Calculated results with some random noise added

1. HfO2 [Pca21], Sr on Hf's site: approximate HSE06 (remark: the host may rearrange around Sr_Hf(+1)) location of ε(+1/0) above the valence band edge 0.8 eV
2. 4H-SiC, N_C–V_C pair with charge -1: approximate HSE06 activation energy for migration (within the (0 0 1) plane) 3.86 eV
3. beta-Ga2O3, V_Ga vacancy paired with a vacant O site: approximate HSE06 (remark: a lower state of v_Ga–v_O(+2) may be missing; v_Ga–v_O can rearrange into a lower defect) location of ε(+2/0) above the valence band edge 1.09 eV
4. monoclinic ZrO2, complex of substitutional Mg on the Zr sublattice and Sr at a Zr site: approximate HSE06 (remark: the host may rearrange around Mg_Zr–Sr_Zr(-2)) binding energy associated with Mg_Zr(0) + Sr_Zr(-2) → Mg_Zr–Sr_Zr(-2) 1.13 eV
5. HfZrO4 [Pc], Sc on Hf's site next to Sr on Hf's site, an ordered alloy: approximate HSE06 (remark: the host may rearrange around Sc_Hf–Sr_Hf(+2); the host may rearrange around Sr_Hf(+2)) association energy for Sc_Hf(0) + Sr_Hf(+2) → Sc_Hf–Sr_Hf(+2) 0.31 eV
6. SiO2 [P3221], +1 state of the interstitial Al atom, α-quartz: approximate r2SCAN rate-limiting migration barrier (along [0 0 1]) 1.55 eV